Values estimated by a neural network for materials that may not exist (not first-principles results)

Calculations on TiIrAuMo (P4mm, No. 99) with ML-r²SCAN yield a reflectance at a wavelength of 633 nm of 60 %.
With ML-r²SCAN, we obtain for LaHfAl2CoPo (I4_1md, No. 109) a reflectance at a wavelength of 633 nm of 48 %.
With ML-r²SCAN, we obtain for LaMg2SnN (Cmcm) a reflectance at a wavelength of 633 nm of 45 %.
Calculations on Sc3Ti3Cd2SbN (P2_1/m, No. 11) with ML-r²SCAN yield a reflectance at a wavelength of 633 nm of 51 %.
With ML-r²SCAN, we obtain for Tb2Zr2In4CuSb4Pd (Cmm2, No. 35) a reflectance at a wavelength of 633 nm of 53 %.
Calculations on Fe4Ag3Zn (I4/mmm, No. 139) with ML-r²SCAN yield a reflectance at a wavelength of 633 nm of 62 %.
Calculations on Sr2SnZnTc (P21/m) with ML-r²SCAN yield a reflectance at a wavelength of 633 nm of 48 %.
With ML-r²SCAN, we obtain for Sc6ZnCu2Pt2 (Cmmm, No. 65) a reflectance at a wavelength of 633 nm of 50 %.
With ML-r²SCAN, we obtain for Sc2RuCu2 (I4/mmm, No. 139) a reflectance at a wavelength of 633 nm of 49 %.
Calculations on SrCu3Sb2 (C2/m) with ML-r²SCAN yield a reflectance at a wavelength of 633 nm of 44 %.
With ML-r²SCAN, we obtain for ScNiAl (P-62m, No. 189) a reflectance at a wavelength of 633 nm of 55 %.
With ML-r²SCAN, we obtain for Au6InGe2 (C2/m, No. 12) a reflectance at a wavelength of 633 nm of 72 %.
With ML-r²SCAN, we obtain for CaZnIn4Pt4Rh4 (R3, No. 146) a reflectance at a wavelength of 633 nm of 58 %.
With ML-r²SCAN, we obtain for Co2Pd15Rh (Pmm2, No. 25) a reflectance at a wavelength of 633 nm of 71 %.
With ML-r²SCAN, we obtain for Er6Ag8Sn23Pt3 (R-3m, No. 166) a reflectance at a wavelength of 633 nm of 65 %.
With ML-r²SCAN, we obtain for CuNiSnGeAs4 (P2/m, No. 10) a reflectance at a wavelength of 633 nm of 54 %.